Estimated by a model fitted to DFT

Q: What does ML-predicted r2SCAN+rVV10 give for YB4 (100)/ZrTe2 (0001)?
A: The work of separation is 1.19 J/m².

Q: What does ML-predicted r2SCAN+rVV10 give for CaIr2P2 (10-10)/hexagonal CdSe (10-10)?
A: The work of separation is 1.19 J/m².

Task: estimate the ML-predicted r2SCAN+rVV10 result for Sr(001) on NiGe(011) (MnP structure) (remark: this method has passed no lab check, and failed one on pairs that react).
Answer: work of separation 2.05 J/m²

Q: What does ML-predicted r2SCAN+rVV10 give for NbB2 (0001)/AlP (110) (remark: this method failed a lab check: work of separation)?
A: The work of separation is 3.09 J/m².

Task: estimate the ML-predicted r2SCAN+rVV10 result for ZnAl2O4 (100)/BaTe3 (001).
Answer: work of separation 1.2 J/m²

Task: estimate the ML-predicted r2SCAN+rVV10 result for IrAs3 (100)/Ba2SnO4 (001).
Answer: work of separation 0.66 J/m²

Q: What does ML-predicted r2SCAN+rVV10 give for NiMnSb (111)/Pd5B2 (100)?
A: The work of separation is 3.41 J/m².

Q: What does ML-predicted r2SCAN+rVV10 give for TaRuSb (110)/MgO (100)?
A: The work of separation is 0.86 J/m².

Task: estimate the ML-predicted r2SCAN+rVV10 result for Sn (110)/V3B2 (110).
Answer: work of separation 3.39 J/m²

Q: What does ML-predicted r2SCAN+rVV10 give for ZrSiS (001)/W5Si3 (100)?
A: The work of separation is 1.41 J/m².

Task: estimate the ML-predicted r2SCAN+rVV10 result for BaWO4 (001)/La4Ti3O12 (10-14).
Answer: work of separation 0.95 J/m²

Q: What does ML-predicted r2SCAN+rVV10 give for Ag (111)/NbSb2 (001)?
A: The work of separation is 1.98 J/m².

Q: What does ML-predicted r2SCAN+rVV10 give for Pd4S (001)/ScPd3 (110)?
A: The work of separation is 3.74 J/m².

Task: estimate the ML-predicted r2SCAN+rVV10 result for MgCu2 (100)/NbIr (101).
Answer: work of separation 3.25 J/m²

Task: estimate the ML-predicted r2SCAN+rVV10 result for GaAs (100)/NdB3O6 (10-1).
Answer: work of separation 0.47 J/m²

Task: estimate the ML-predicted r2SCAN+rVV10 result for P42/mnm TaO2(100) on Pm-3n Cr3Si(111).
Answer: work of separation 2.67 J/m²